Surrogate-model predictions for known or invented materials.

ML-r2SCAN on a learned potential's paths run on V3PdC (C2/m), C migration by the vacancy mechanism, path: the easiest finished: diffusion energy barrier = 2.69 eV
ML-r2SCAN on a learned potential's paths run on Ba2InAlO5 (P6_3/mmc, #194), O vacancy (V_O) diffusion, ion charge: -2, path: the easiest finished: diffusion energy barrier = 0.54 eV
ML-r2SCAN on a learned potential's paths run on Y5Ga3 (C2/m), Y migration by the vacancy mechanism, path: the easiest finished: diffusion energy barrier = 0.71 eV
ML-r2SCAN on a learned potential's paths run on CrCu7 (Fm-3m, #225), Cu vacancy (V_Cu) diffusion, path: the easiest finished: diffusion energy barrier = 0.74 eV
ML-HSE06 on a learned potential's paths run on SrO (Fm-3m, #225), O vacancy (V_O) diffusion, ion charge: -2, path: the easiest finished: diffusion energy barrier = 1.58 eV
ML-r2SCAN on a learned potential's paths run on ZnB2O4 (Fd-3m, #227), O vacancy (V_O) diffusion, ion charge: -2, path: the easiest finished: diffusion energy barrier = 1.40 eV
ML-r2SCAN on a learned potential's paths run on BiMgO3 (R-3, #148), O vacancy (V_O) diffusion, ion charge: -2, path: the easiest finished: diffusion energy barrier = 0.82 eV
ML-r2SCAN on a learned potential's paths run on YWN3 (Ama2, #40), N vacancy (V_N) diffusion, ion charge: -3, path: the easiest finished: diffusion energy barrier = 1.10 eV
ML-HSE06 on a learned potential's paths run on Si3Sn2GeAs6 (P-1, #2), Ge vacancy (V_Ge) diffusion, ion charge: 2, path: the easiest finished: diffusion energy barrier = 1.30 eV
ML-HSE06 on a learned potential's paths run on Be3ZnCd2Se6 (I-42d), Cd migration by the vacancy mechanism, charge: 2, path: the easiest finished: diffusion energy barrier = 0.86 eV
ML-HSE06 on a learned potential's paths run on K2SeO3 (P2_1/c, #14), K vacancy (V_K) diffusion, ion charge: 1, path: the easiest finished: diffusion energy barrier = 0.40 eV
ML-HSE06 on a learned potential's paths run on BaSr2Bi2 (P-3m1, #164), Sr vacancy (V_Sr) diffusion, ion charge: 3, path: the easiest finished: diffusion energy barrier = 0.80 eV